Estimates, from a fitted model

compound | ML-estimated formation enthalpy [eV/atom]
CsFe(SO4)2 is -1.78
O3Zr is -2.89
O2PrRb is -2.86
AlO6 is -0.91
Ag3Si is 0.04
TiMn3 is -0.23
Cs6I13SSm3 is -1.75
LaCd2Br7 is -1.54
F8MgSb2 is -2.76
Hf0.05Zr0.95Br3.23 is -1.62
MnCdO2 is -1.68
Bi3Cl4KS3 is -0.93
Al4In2Sb5P is -0.28
Nd2S is -1.51
Cr2Se4Sr is -1.14
Sc3Zn is -0.29